Estimates, from a fitted model

For each compound: ML-estimated C_12 [GPa]; ML-estimated mean atomic volume [Å³]; ML-estimated Debye θ [kelvins]
HfS₈W₂, 25.7 25.5 199
RbTe₀.₈₅Ge₀.₁₅Br₃, 8.4 36.3 126
Rb2AgBiCl6, 20.9 30.5 164
Au₂F₇K, 16.9 16.02 165
yttrium zirconate, 104 13.08 582
Sc₀.₉₅Nb₀.₀₅, 43.5 24.5 338
Dy2Si2SnS9, 27.8 22.6 270
Mo₃PSb₃, 79 19.62 330
Hf₀.₁Nb₀.₉ [Im-3m], 126 18.45 246
TaMoPt, 198 15.97 309
Ag₄Cr, 81 17.02 232
LuMg₂S₉, 27.5 21.5 291
BeCs₂F₁₀Na₂Tc, 19.9 16.03 262
AgBiCl₆K₂, 21.3 29.3 169
V₀.₉Dy₀.₁, 95 15.41 332
Al17Cr10, 50.1 14.37 476
Al₀.₁₅Pt₀.₈₅, 225 14.78 250